{"compound": "(022̄1) Al₂TiGe surface", "space_group": "P3̄m1, No. 164", "method": "an ML model of the study of adsorption in HSE06+D4 (starting from r²SCAN's structures)", "energy of adsorption of hydrogen from D4-corrected HSE06 [eV]": -0.32}
{"compound": "(510) Li₅S₂ surface", "space_group": "C2/c, No. 15", "method": "ML-RPBE", "Ead of C using RPBE [eV]": 3.82}
{"compound": "(100) AcKGe surface", "space_group": "Pnma, No. 62", "method": "an ML model of the study of adsorption in HSE06+D4 (starting from r²SCAN's structures)", "energy of adsorption of oxygen from D4-corrected HSE06 [eV]": -1.36}
{"compound": "(100) Nb₄CoS₄ surface", "space_group": "C2/m, No. 12", "method": "an ML model of the study of adsorption in HSE06 (starting from r²SCAN+rVV10's structures)", "hydrogen adsorption energy calculated with the HSE06 hybrid functional [eV]": -0.28}
{"compound": "(110) TiNi₂Ge surface", "space_group": "Fm3̄m, No. 225", "method": "an ML model of the study of adsorption in HSE06+D4 (starting from r²SCAN's structures)", "energy of adsorption of nitrogen from D4-corrected HSE06 [eV]": -2.26}
{"compound": "(001) Mo₄Nb₅ surface", "space_group": "I4/mmm, No. 139", "method": "ML-RPBE", "Ead of O using RPBE [eV]": -1.97}
{"compound": "Na2LiP7", "space_group": "P-1", "system": "(11-1) surface", "method": "ML-r²SCAN", "hydrogen adsorption energy calculated with the r²SCAN functional [eV]": 0.58}
{"compound": "(101̄0) Cd₂AgMg₃Nd₃ surface", "space_group": "P6̄2m, No. 189", "method": "ML-RPBE", "Ead of S using RPBE [eV]": -3.08}
{"compound": "(010) Sn₄Ba₃ surface", "space_group": "Cmcm, No. 63", "method": "an ML model of the study of adsorption in HSE06 (starting from r²SCAN's structures)", "HSE06 adsorption energy of OH [eV]": -1.16}
{"compound": "(011̄2) AuScO₂ surface", "space_group": "R3̄m, No. 166", "method": "ML-RPBE", "E_ads of CO (RPBE) [eV]": -0.29}
{"compound": "MgTeAsSb", "space_group": "Cc", "system": "(010) surface", "method": "ML-RPBE", "Ead of H using RPBE [eV]": 0.47}
{"compound": "(110) Co₄Ge₃Ir₂Rh₃ surface", "space_group": "Fm3̄m, No. 225", "method": "ML-RPBE", "Ead of S using RPBE [eV]": -1.75}
{"compound": "(211) AlAcTe₃ surface", "space_group": "Pm3̄m, No. 221", "method": "ML-r²SCAN", "fluorine adsorption energy calculated with the r²SCAN functional [eV]": -1.40}
{"compound": "(100) WTi₂N₄ surface", "space_group": "Cmmm, No. 65", "method": "an ML model of the study of adsorption in HSE06 (starting from r²SCAN+rVV10's structures)", "oxygen adsorption energy calculated with the HSE06 hybrid functional [eV]": 0.31}
{"compound": "(112) Co₂YSi surface", "space_group": "Cmcm, No. 63", "method": "ML-RPBE", "Ead of N using RPBE [eV]": -0.98}
{"compound": "(101̄0) ZrLu₃N₄ surface", "space_group": "P6₃/mmc, No. 194", "method": "ML-r²SCAN", "hydrogen adsorption energy calculated with the r²SCAN functional [eV]": -1.07}